Surrogate-model predictions

monoclinic MoTe2(001) with a cubic PtIn2(110) overlayer by surrogate r2SCAN+rVV10 -> interfacial work of separation 0.8 J/m2
TiAl(101) in contact with CeO2(111) (fluorite type) by surrogate r2SCAN+rVV10 (remark: this method failed a lab check: a work of adhesion's change between two substrates) -> interfacial work of separation 2.8 J/m2